Machine-learning estimates, not calculations

We ran surrogate HSE06 on the Al_C substitutional defect as a nearest neighbour of F occupying one C site in 4H-SiC and found that its pair binding energy at total charge -1 is 1.54 eV.